Machine-learning estimates, not calculations

Within surrogate r2SCAN+rVV10, a RuO2(101) (P4_2/mnm)/Mn2Au(001) (I4/mmm) junction is found to have a work per unit area to separate the interface into two free surfaces of 3.6 J m-2.
a ScSi(010) (Cmcm)/Cr3C2(100) (Pnma) junction was studied in surrogate r2SCAN+rVV10, where its work per unit area to separate the interface into two free surfaces equals 3.6 J m-2.
Within surrogate r2SCAN+rVV10, a Ba2Nb5O9(001) (P4/mmm)/ScAl3(111) (Pm-3m) junction is found to have a work per unit area to separate the interface into two free surfaces of 1.4 J m-2.
the Ta-terminated tungsten carbide-type TaN(10−12)/AgMg(110) interface was studied in surrogate r2SCAN+rVV10 (remark: this method has passed no lab check, and failed one on pairs that react), where its reversible work per unit area to separate the interface into two free surfaces equals 2.6 J m-2.
a Rh(110) (Fm-3m)/In6WO12(11-20) (R-3) junction was studied in surrogate r2SCAN+rVV10 (remark: this method failed a lab check: work of separation), where its work per unit area to separate the interface into two free surfaces equals 1.9 J m-2.
a Ti(0001) (P6_3/mmc)/MgSc2S4(100) (Fd-3m) junction was studied in surrogate r2SCAN+rVV10 (remark: this method failed a lab check: work of separation), where its work per unit area to separate the interface into two free surfaces equals 2.3 J m-2.
an Y5Si3(10-10) (P6_3/mcm)/TaO2(100) (P4_2/mnm) junction was studied in surrogate r2SCAN+rVV10, where its work per unit area to separate the interface into two free surfaces equals 2.2 J m-2.
Within surrogate r2SCAN+rVV10, I-43d Bi4Si3O12(100) on Fm-3m KCl(100) is found to have a work per unit area to separate the interface into two free surfaces of 0.3 J m-2.
Within surrogate r2SCAN+rVV10, Os(0001) on GeO2(100) (rutile structure) (remark: this method failed a lab check: a work of adhesion's change between two substrates) is found to have a reversible work per unit area to separate the interface into two free surfaces of 1.3 J m-2.
Within surrogate r2SCAN+rVV10, a Ba3As2O8(0001) (R-3m)/ZnSnF6(01-12) (R-3) junction is found to have a work per unit area to separate the interface into two free surfaces of 0.3 J m-2.
Within surrogate r2SCAN+rVV10, a Co(10-10) (P6_3/mmc)/PtSe2(0001) (P-3m1) junction is found to have a work per unit area to separate the interface into two free surfaces of 1.6 J m-2.
the layered boron nitride-type BN(0001)/Nb(110) interface was studied in surrogate r2SCAN+rVV10 (remark: this method failed its lab check), where its reversible work per unit area to separate the interface into two free surfaces equals 0.4 J m-2.
Within surrogate r2SCAN+rVV10, a Co(10-10) (P6_3/mmc)/K2PtS2(011) (Immm) junction (remark: this method failed a lab check: work of separation) is found to have a work per unit area to separate the interface into two free surfaces of 0.9 J m-2.
R3m BaTiO3(11-20) on I-4 ZnIn2Se4(100) was studied in surrogate r2SCAN+rVV10, where its work per unit area to separate the interface into two free surfaces equals 0.3 J m-2.
a Sn(100) (I4_1/amd)/Sc2Te3(001) (Fddd) junction was studied in surrogate r2SCAN+rVV10 (remark: this method failed a lab check: work of separation), where its work per unit area to separate the interface into two free surfaces equals 0.5 J m-2.
an In(001) (I4/mmm)/NdHg(111) (Pm-3m) junction was studied in surrogate r2SCAN+rVV10, where its work per unit area to separate the interface into two free surfaces equals 1.7 J m-2.
Within surrogate r2SCAN+rVV10, an YB2(10-10) (P6/mmm)/PdCoO2(01-12) (R-3m) junction is found to have a work per unit area to separate the interface into two free surfaces of 3.9 J m-2.
a Nb3Sn(111) (Pm-3n)/La(111) (Fm-3m) junction was studied in surrogate r2SCAN+rVV10, where its work per unit area to separate the interface into two free surfaces equals 2.7 J m-2.
Within surrogate r2SCAN+rVV10, the PbF2(111)/In(101) interface (remark: this method failed a lab check: a work of adhesion's change between two substrates) is found to have a reversible work per unit area to separate the interface into two free surfaces of 0.5 J m-2.
an YAg(111) (Pm-3m)/SrSb2O6(11-20) (P-31m) junction was studied in surrogate r2SCAN+rVV10 (remark: this method failed a lab check: work of separation), where its work per unit area to separate the interface into two free surfaces equals 4.1 J m-2.
Within surrogate r2SCAN+rVV10, a Ti3O(0001) (P-31c)/TiRe(111) (Pm-3m) junction is found to have a work per unit area to separate the interface into two free surfaces of 5.5 J m-2.
a TiAlN2(001) (P4/mmm) [rock salt (100)]/ScAl3(110) (Pm-3m) junction was studied in surrogate r2SCAN+rVV10, where its work per unit area to separate the interface into two free surfaces equals 2.2 J m-2.
Within surrogate r2SCAN+rVV10, the WO2(100)/Co(0001) interface (remark: this method has passed no lab check, and failed one on pairs that react) is found to have a reversible work per unit area to separate the interface into two free surfaces of 2.2 J m-2.
Within surrogate r2SCAN+rVV10, a CuAu(110) (P4/mmm)/Pt2Ge3(001) (Pnma) junction is found to have a work per unit area to separate the interface into two free surfaces of 2.3 J m-2.
Within surrogate r2SCAN+rVV10, a Co(111) (Fm-3m)/SrMg2Sb2(10-11) (P-3m1) junction (remark: this method failed a lab check: work of separation) is found to have a work per unit area to separate the interface into two free surfaces of 1.5 J m-2.
a Co2MnSi(111) (Fm-3m)/SrMoO4(112) (I4_1/a) junction was studied in surrogate r2SCAN+rVV10 (remark: this method failed a lab check: work of separation), where its work per unit area to separate the interface into two free surfaces equals 1.4 J m-2.
Within surrogate r2SCAN+rVV10, a RhSi(111) (P2_13)/YOF(01-12) (R-3m) junction (remark: this method failed a lab check: work of separation) is found to have a work per unit area to separate the interface into two free surfaces of 1.3 J m-2.
Within surrogate r2SCAN+rVV10, a TiAl(110) (P4/mmm)/Re(0001) (P6_3/mmc) junction is found to have a work per unit area to separate the interface into two free surfaces of 4.4 J m-2.
a ThN(100) (Fm-3m)/ScPt3(100) (Pm-3m) junction was studied in surrogate r2SCAN+rVV10, where its work per unit area to separate the interface into two free surfaces equals 3.8 J m-2.
Pm-3m CoGa(110) on I-42d CuAlTe2(103) was studied in surrogate r2SCAN+rVV10 (remark: this method failed a lab check: work of separation), where its work per unit area to separate the interface into two free surfaces equals 1.2 J m-2.
I4/mcm Ta2Si(112) on Pnma CoB(001) was studied in surrogate r2SCAN+rVV10, where its work per unit area to separate the interface into two free surfaces equals 5.3 J m-2.
a La10Si8O3(10-10) (P6/mmm)/Cr3Si(100) (Pm-3n) junction was studied in surrogate r2SCAN+rVV10, where its work per unit area to separate the interface into two free surfaces equals 2.9 J m-2.